# Approximate values from a learned model for possibly hypothetical materials (not calculations)

Calculations on MnGaCrO<sub>4</sub> in No. 91 with ML-r2SCAN+U yield an electron effective mass of 0.55 m₀.

Calculations on Mo<sub>3</sub>O<sub>2</sub>S<sub>4</sub> in No. 8 with ML-r²SCAN yield an electron effective mass of 1.08 m₀.